Values estimated by a neural network (not simulated directly).

We ran ML-HSE06 on orthorhombic KFrF$_{3}$ in Ibam and found that its estimated band gap including spin-orbit coupling is 3.0 eV. We ran ML-r²SCAN on tetragonal Al$_{2}$AuPtSr in P4/nmm and found that its average acoustic velocity is 1.9 km/s. We ran ML-r²SCAN on monoclinic Cr$_{7}$S in C2/m and found that its unscreened plasma energy (minimum over polarisation directions) is 1.3 eV. We ran ML-r²SCAN on orthorhombic Zn$_{6}$Co$_{5}$Cr in Cmmm and found that its d ln M/d ln V is 1.0.